## amorphous Sb94Sr6 oxide
an ML model of a learned potential results
dens.: 4.40 g cm⁻³

## Cu7Zn [I4/mmm]
ML-r2SCAN meta-GGA results
estimated VBM–CBM gap: 0.00 eV

## (100)-oriented olivine-type calcium thiosilicate surface, from the bulk band edges
ML-r2SCAN+rVV10 results
ionization potential: 6.71 eV

## Sr2YGaS5 [Cmc2_1], N substitutional on S
ML-HSE06 hybrid DFT results
remark: further charges may be stable
E(0/-1) - E_VBM: 1.03 eV